- Fm-3m Ca(110)/Fm-3m RbI(100) contact: ML-r2SCAN+rVV10 with HSE06 band edges (remark: this method failed a lab check) EF − Ev at the interface 4.22 eV